Estimates, from a fitted model

Each compound, then its ML-estimated band gap [eV]
La2CdO4 = 3.93
As2GeTe3 = 0.59
K2La2PdSe2S4 = 1.64
AgScTiS4 (Imma) = 0.87
P2Te0.03Se2.97 = 2.31
Sr2.97Ca0.03Bi1.06Cl0.97O0.05 = 0.60
In1.65Ga0.35HgO4 (indium gallium mercury oxide) = 2.48
Rb2ZnBi2O5 (rubidium zinc bismuth oxide) = 2.80
S0.95Se0.05 = 2.56
BaLa2V0.01Ti2.99O10 = 3.32
GeNi2Se4 = 0.67
In2MnO3Se = 1.76
RbZn2AlTe4 (rubidium zinc aluminum telluride) (I-42m) = 2.15
La0.05PrTm0.95Se3 (lanthanum praseodymium thulium selenide) = 1.54
Ba0.04Sr0.96In2O4 (barium strontium indium oxide) = 3.72
KCs0.1Cu1.9BiS3 = 1.24
Ag2As3Se6Tl = 1.53
La2O7S2 = 6.55
AuCu3TiTe4 (gold copper titanium telluride) = 0.78
Ag3Gd2P3Rb8Se16 = 2.04
Al0.03B0.97As = 1.82
GaSb0.55As0.45 = 0.77
Bi4PtSe8 (bismuth platinum selenide) = 0.39
Br6Mn4Se = 4.04
NaPrSe2 (sodium praseodymium selenide) = 2.76
AuF4N5Se4 = 2.00
GeSe3 = 1.79
AgInS3 (silver indium sulfide) = 1.69
Sn0.58Ge0.42Se (Pnma) = 0.97
Ca0.04Mn0.96H0.02O2.01 = 1.13
Zn0.01Cd0.99S (zinc cadmium sulfide) = 2.45
BaBiTe2.9S0.1 = 0.36